Estimated by a model fitted to DFT

formula & case & theory & energy lowering upon pairing, Cl_C(-1) + Lu_Si(-1) → Cl_C–Lu_Si(-2) [eV] \\
\hline
4H-SiC & Cl on C's site next to Lu on Si's site & ML-HSE06 & 0.85 \\